Calculated results with some random noise added

Task: estimate the approximate HSE06 result for the 1NN complex of Li at an interstitial site with substitutional Sn on the Hf site in monoclinic HfO2.
Answer: reaction energy gain for Sn_Hf(-2) + Li_i(+1) → Sn_Hf–Li_i(-1) 0.66 eV

Task: estimate the approximate r2SCAN result for the 0 state of Ti_int in Si (diamond-cubic, unpaired electrons: 2).
Answer: migration barrier (in all three dimensions) 1.55 eV